{"formula": "amorphous Ga31S43Si26", "xc": "ML-DFT-HSE06", "remark": "a learned potential made the glass", "predicted bandgap without tail states [eV]": 2.45}
{"formula": "amorphous Ge21Sb11Se68", "xc": "ML-DFT-HSE06", "remark": "a learned potential made the glass", "predicted bandgap without tail states [eV]": 2.24}
{"formula": "non-crystalline Ti18.7Si14.7O66.7", "xc": "ML-DFT-HSE06", "remark": "a learned potential made the glass", "predicted E_g including tail states [eV]": 4.32}
{"formula": "non-crystalline GeAsSbTeSe (atomic ratio Ge:As:Sb:Te:Se = 19:18:20:36:7)", "xc": "ML-r2SCAN+D3", "remark": "a learned potential made the glass", "predicted bandgap without tail states [eV]": 1.04}
{"formula": "non-crystalline AsSbTeSe (atomic ratio As:Sb:Te:Se = 12:15:60:13)", "xc": "ML-r2SCAN+D3", "remark": "a learned potential made the glass", "predicted bandgap without tail states [eV]": 0.95}
{"formula": "non-crystalline Si17.2Ta11.8Y2.9O68.2", "xc": "ML-DFT-HSE06", "remark": "a learned potential made the glass", "predicted E_g including tail states [eV]": 5.10}
{"formula": "amorphous As27Si12S61", "xc": "ML-DFT-HSE06", "remark": "a learned potential made the glass", "predicted bandgap without tail states [eV]": 3.00}
{"formula": "non-crystalline Sc15.6Si14.8Al9.6O45N15", "xc": "ML-DFT-r2SCAN", "remark": "a learned potential made the glass", "predicted E_g including tail states [eV]": 3.21}
{"formula": "non-crystalline SiSe (atomic ratio Si:Se = 23:77)", "xc": "ML-r2SCAN+D3", "remark": "a learned potential made the glass", "predicted bandgap without tail states [eV]": 2.04}
{"formula": "non-crystalline GaGeAsTe (atomic ratio Ga:Ge:As:Te = 4:6:7:83)", "xc": "ML-r2SCAN+D3", "remark": "a learned potential made the glass", "predicted bandgap without tail states [eV]": 0.90}
{"formula": "non-crystalline Si25Y8.3Al2.9O57.4N6.4", "xc": "ML-DFT-r2SCAN", "remark": "a learned potential made the glass", "predicted E_g including tail states [eV]": 4.06}
{"formula": "amorphous Al50Si44Mn6 oxynitride with 37% N", "xc": "ML-DFT-HSE06", "remark": "a learned potential made the glass", "predicted E_g including tail states [eV]": 3.96}
{"formula": "non-crystalline Si26.7Y12O41.1N20.2", "xc": "ML-DFT-r2SCAN", "remark": "a learned potential made the glass", "predicted E_g including tail states [eV]": 3.62}
{"formula": "non-crystalline GaAsSbSe (atomic ratio Ga:As:Sb:Se = 4:7:17:72)", "xc": "ML-r2SCAN+D3", "remark": "a learned potential made the glass", "predicted bandgap without tail states [eV]": 1.18}
{"formula": "non-crystalline Si27.3Y7.3O65.5", "xc": "ML-DFT-HSE06", "remark": "a learned potential made the glass", "predicted E_g including tail states [eV]": 5.94}
{"formula": "amorphous Si68Al24Sc8 oxynitride with 33% N", "xc": "ML-DFT-r2SCAN", "remark": "a learned potential made the glass", "predicted E_g including tail states [eV]": 3.18}
{"formula": "amorphous Si46Ta42Sc12 oxide", "xc": "ML-DFT-HSE06", "remark": "a learned potential made the glass", "predicted E_g including tail states [eV]": 5.06}
{"formula": "amorphous Mg65Si28Sc7 oxide", "xc": "ML-DFT-HSE06", "remark": "a learned potential made the glass", "predicted E_g including tail states [eV]": 5.13}
{"formula": "non-crystalline SiAsS (atomic ratio Si:As:S = 27:28:45)", "xc": "ML-r2SCAN+D3", "remark": "a learned potential made the glass", "predicted bandgap without tail states [eV]": 2.24}
{"formula": "amorphous Si65Al35 oxynitride with 35% N", "xc": "ML-DFT-HSE06", "remark": "a learned potential made the glass", "predicted E_g including tail states [eV]": 4.58}
{"formula": "non-crystalline SiAsSbS (atomic ratio Si:As:Sb:S = 19:28:26:27)", "xc": "ML-DFT-HSE06", "remark": "a learned potential made the glass", "predicted bandgap without tail states [eV]": 1.81}
{"formula": "non-crystalline Si21.4La7.1Al7.1O64.3", "xc": "ML-DFT-HSE06", "remark": "a learned potential made the glass", "predicted E_g including tail states [eV]": 5.72}
{"formula": "amorphous La56Sb44 oxynitride with 39% N", "xc": "ML-DFT-HSE06", "remark": "a learned potential made the glass", "predicted E_g including tail states [eV]": 3.03}
{"formula": "amorphous Sb82La18 oxide", "xc": "ML-DFT-r2SCAN", "remark": "a learned potential made the glass", "predicted E_g including tail states [eV]": 2.64}